ML-DD-RSH-CAM predicts that a Si dopant on an Al site in BaAl(ScO$_3$)F$_2$ [#190] (remark: further charges may be stable) has an E(1+/0) - E$_{VBM}$ of 7.71 eV.
ML-DFT-r2SCAN predicts that BaPt$_4$Zn$_6$ [#187] has a predicted E$_g$ of 0.00 eV.
ML-DFT-r2SCAN gives K$_2$BaTa$_2$O$_7$ [#139] (remark: without LO-TO splitting) an ω$_{max}$(Γ) of 768 cm^-1.
ML-r²SCAN with hybrid band edges gives amorphous Bi$_2$O$_3$ deposited on Ga$_2$AsSb (remark: a learned potential made the glass; this method failed a lab check) a conduction band offset (Bi$_2$O$_3$ relative to Ga$_2$AsSb) of 0.79 eV.
ML-DFT-r2SCAN predicts that Co$_3$Pd on an amorphous ZrO$_2$ substrate, interfacial oxygen 7 nm⁻² (remark: a learned potential made the glass; this method failed a lab check) has an effective workfunction Φ$_{eff}$ of 5.40 eV.
ML-DFT-r2SCAN predicts that the (101) surface of K$_2$GdF$_5$ [#62] has an ionization potential (IP) of 6.92 eV.
ML-DFT-r2SCAN predicts that Sc$_6$AlTe$_2$ [#189] has a predicted E$_g$ of 0.00 eV.
ML-r²SCAN+rVV10 predicts that rhombohedral RbYS$_2$(11$\bar{2}$0) covered by monoclinic Y$_2$MoO$_6$(010) (remark: this method failed a lab check) has an ideal work of separation (W$_{sep}$) of 0.88 J/m^2.
ML-HSE06+SOC predicts that Hg0.125Cd0.875S0.125Te0.875/Hg0.5Zn0.0625Cd0.4375Te on CdTe(110) (remark: this method failed a lab check) has a band offset VBM(Hg$_{0.125}$Cd$_{0.875}$S$_{0.125}$Te$_{0.875}$) − VBM(Hg$_{0.5}$Zn$_{0.0625}$Cd$_{0.4375}$Te) of -0.23 eV.
ML-DFT-r2SCAN gives SrCu4Ga2 [I4/mmm] an electrical resistivity at 300 K of 16.3 micro-ohm cm.
ML-DFT-r2SCAN predicts that AuBiAl [P3m1] has a plasma frequency of 6.98 eV.
ML-DFT-PBEsol gives IrRh$_3$Be$_{16}$Al$_4$ [#156] an electrical resistivity at 300 K of 19.6 micro-ohm cm.
ML-DFT-r2SCAN gives SrYLaO$_4$ [#189] an enthalpy of formation of -3.50 eV atom⁻¹.
ML-r²SCAN+rVV10 predicts that P4O9 [Pnma] has a predicted E$_g$ of 5.62 eV.
ML-DFT-r2SCAN predicts that a neutral S vacancy in LiAgGa2S4 [Pmn21] (S-rich) has a defect formation energy of 2.61 eV.
ML-DFT-HSE06 predicts that TbBiV2O8 [I-4m2] has an enthalpy of formation of -2.56 eV atom⁻¹.
ML-r²SCAN+rVV10 gives C$_{13}$H$_{14}$Cl$_2$SiZr [#2] a m$_e$* of 11.0 m_0.
ML-DFT-r2SCAN gives Ba$_6$Cu$_5$Sn$_9$Pd$_{10}$ [#72] a K$_0$ of 68 GPa.
ML-r²SCAN+rVV10 gives La6Sn2NF [Fm-3m] a K$_0$ of 70 GPa.
ML-r²SCAN+rVV10 predicts that La$_6$FeSb$_2$Rh$_2$ [#12] has a predicted E$_g$ of 0.00 eV.
ML-r²SCAN+rVV10 with HSE06 band edges predicts that 1L-GaSe supported on Td-WTe$_2$ (remark: this method failed a lab check) has a Schottky barrier height for electrons of 1.26 eV.
ML-r²SCAN+rVV10 gives bilayer NiTeO$_3$ (remark: this method failed a lab check) a work of adhesion (W$_{ad}$) of 0.451 J/m^2.
ML-DFT-r2SCAN predicts that the sulfur–hafnium anti-site defect pair in Sc$_2$HfS$_5$ [#63] (charge: 0) has an energy cost of swapping two nearby atoms of 5.50 eV.
ML-r²SCAN+rVV10 predicts that Ag$_8$Mo$_3$WO$_{16}$ [#29] has a K$_0$ of 63 GPa.
ML-r²SCAN+rVV10 with HSE06 band edges gives monolayer MoSSe (S side down) on IrTe2 (remark: this method failed a lab check) a Schottky barrier height for electrons of 0.57 eV.
ML-DFT-r2SCAN predicts that MgIn4Ga [C2/m] has a plasma frequency of 7.80 eV.
ML-r²SCAN+rVV10 with HSE06 band edges gives an orthorhombic PtSi(101)/cubic GaN(110) Schottky contact (remark: this method failed a lab check) a Schottky barrier height for electrons of 0.97 eV.
ML-DFT-r2SCAN predicts that Mg4Fe4Co3Cu [I4/mmm] has an enthalpy of formation of 0.05 eV atom⁻¹.
ML-DFT-r2SCAN gives a-SiO$_2$/(Al,Lu)O$_x$/a-HfO$_2$ (Al:Lu = 50:50 in the interlayer) (remark: a learned potential made the glass; this method failed a lab check; the HfO2 is largely crystalline) a V$_t$ shift of -0.091 V.
ML-r²SCAN with hybrid band edges gives amorphous Y$_{0.8}$Sc$_{0.2}$O$_{1.5}$ deposited on InP (remark: a learned potential made the glass; this method failed a lab check) a conduction band offset (Y$_{0.8}$Sc$_{0.2}$O$_{1.5}$ relative to InP) of 2.43 eV.
an ML model of a dielectric-dependent hybrid+SOC predicts that a CaZrO$_3$/SrSnO$_3$ heterostructure, strained to NdGaO$_3$ (001) (remark: this method failed a lab check) has a band offset CBM(SrSnO$_3$) − CBM(CaZrO$_3$) of -1.82 eV.
ML-r²SCAN+rVV10 predicts that TlCrSnS4 [Pm] has a hole effective mass m$_h$* of 0.82 m_0.